Surrogate-model predictions

Crystal  Case  Functional  Remark  Result
polar orthorhombic HfO2  one F atom in place of a host O atom adjacent to Na at a site normally held by Hf  ML-HSE06  shallow levels aren't counted  +2/+1 ionization level above the VBM 0.46 eV
4H-SiC  nearest-neighbor pair of Ga substituting for Si and an Ag atom occupying a C site  ML-estimated HSE06  -  stabilization energy of the pair in Ag_C(+1) + Ga_Si(-1) → Ag_C–Ga_Si(0) 1.13 eV